NH4AlGeO4 [Pna2_1] was studied in ML-r2SCAN, where its me* equals 0.48 m_e.
Within ML-r2SCAN, the a-Al2O3–crystalline MoTi interface, interfacial oxygen 7 nm⁻² (remark: a learned potential made the glass; this method failed a lab check) is found to have an effective work function of 4.19 eV.
Within ML-r2SCAN+rVV10, amorphous Si21As32Se47 (remark: a learned potential made the glass) is found to have an E_form of -0.19 eV atom⁻¹.
SrBe2N2 [I4/mcm] (evaluated at temperature T = 300 K) was studied in ML-r2SCAN, where its monoisotopic lattice thermal conductivity equals 16.1 W/mK.
bilayer TaNi2Te2 was studied in ML-r2SCAN+rVV10 (remark: this method failed a lab check), where its reversible work of separation per unit interface area equals 0.371 J m⁻².
CoBeSi [P6_3/mmc] was studied in ML-r2SCAN, from the Fermi surface, where its directionally averaged Drude plasma energy equals 5.71 eV.
a Fe(110) contact to 1L α-In2Se3 (octahedral In down) was studied in ML-r2SCAN+rVV10 with HSE06 band edges (remark: this method failed a lab check), where its Schottky barrier height for electrons equals 0.01 eV.
Se migration by the vacancy mechanism in ThTeSe [Pnma] (charge: -2, path: the easiest) was studied in ML-HSE06 on a learned potential's paths, where its migration energy ΔEm equals 1.36 eV.
Within ML-r2SCAN+rVV10, Re(0001) on a BeO(11−20) substrate (remark: this method failed a lab check) is found to have an interfacial cleavage energy of 0.91 J m⁻².
Within ML-r2SCAN+rVV10, Na3CaNb4O12 [Pm] is found to have a plasma frequency of 2.76 eV.
In0.625Ga0.375As0.4375P0.5625/Al0.6875Ga0.3125As0.4375Sb0.5625 on InAs0.5P0.5(001) was studied in ML-HSE06 + spin-orbit coupling (remark: this method failed a lab check), where its valence band step from Al0.6875Ga0.3125As0.4375Sb0.5625 to In0.625Ga0.375As0.4375P0.5625 equals -0.21 eV.
Within ML-r2SCAN, CuVS2 [R3m] (evaluated at temperature T = 300 K) is found to have a monoisotopic lattice thermal conductivity of 4.5 W/mK.
the NaSbO3/Sr0.5Pb0.5Hf0.5Ge0.5O3 heterojunction (substrate: NdGaO3(001)) was studied in an ML model of a dielectric-dependent hybrid + spin-orbit coupling (remark: this method failed a lab check), where its valence band step from Sr0.5Pb0.5Hf0.5Ge0.5O3 to NaSbO3 equals -1.80 eV.
a Fe(110) contact to 1L GaSe was studied in ML-r2SCAN+rVV10 with HSE06 band edges (remark: this method failed a lab check), where its Schottky barrier height for electrons equals 0.85 eV.
Within ML-r2SCAN, RbSnSbO3 [C2] (remark: without LO-TO splitting) is found to have an ω_max(Γ) of 712 cm⁻¹.
The (100) surface plane of LaPt2GaTe [P4/nmm] was studied in ML-r2SCAN, where its surface energy σ equals 0.83 J m⁻².
Within ML-r2SCAN, the a-ZrO2–Pb3Ca interface (remark: a learned potential made the glass) is found to have an unrelaxed Wad of 1.54 J m⁻².
Within ML-r2SCAN, the (110) surface plane of Li6O [I4/mmm] is found to have a work function φ of 2.74 eV.
Ba2ZnO3 [Pnma] was studied in ML-r2SCAN, where its me* equals 0.49 m_e.
Within ML-r2SCAN, the (011) surface plane of RbNa2NbO4 [P2_1/m] is found to have a valence band maximum below the vacuum level of 4.64 eV.
Within ML-r2SCAN+rVV10, the (100) surface plane of Ho3AlS6 [Cmc2_1] is found to have a surface energy σ of 0.93 J m⁻².
Y2RhSi3 [P63/mmc] was studied in ML-r2SCAN, where its shear modulus G equals 75 GPa.
Within ML-HSE06 + spin-orbit coupling, the InxGa1−xAs (x = 0.4375)/AlxGa1−xAs (x = 0.75) heterojunction (substrate: InAs0.25P0.75(001)) (remark: this method failed a lab check) is found to have a valence band step from Al0.75Ga0.25As to In0.4375Ga0.5625As of 0.25 eV.
Within ML-HSE06, AgZnInTe3 [I-42d] is found to have a predicted electronic band gap of 1.23 eV.